Estimates, from a fitted model

compound | ML-estimated coefficient of linear thermal expansion [10⁻⁶/K]
Ta<sub>2</sub>InC (space group P6<sub>3</sub>/mmc, No. 194) = 7.9
Ca<sub>2</sub>Eu<sub>6</sub>Ir<sub>3</sub>Rh<sub>2</sub>O<sub>24</sub> = 8.4
Ga2Fe3Si3S12 = 10.4
CoGeMgO<sub>4</sub> = 9.0
Sc3TeP2 = 11.4
Mg<sub>3.3504</sub>Mn<sub>0.1396</sub>Gd<sub>0.01</sub>Sb<sub>2</sub> = 21.6
Si0.96Ge0.04O2 = 11.9
LaB<sub>5.24</sub>Sn<sub>0.76</sub> = 7.1
Co2Ir2O7 = 6.9
Sr0.87Ca0.13CO3 = 22.6
CrHSe<sub>2</sub> = 14.2
K4O6 = 34.8
TlSmSe4 = 14.4
Ni<sub>0.35</sub>Ir<sub>0.65</sub> = 8.2
NaGdNi<sub>2</sub>Se<sub>4</sub> = 16.2
MnSi<sub>0.4</sub>Ge<sub>0.6</sub> = 14.7